A fitted model's guesses (not simulated directly).

With ML-r2SCAN+rVV10, we obtain for Ti2BiSb (#194) an estimated band gap of 0.0 eV.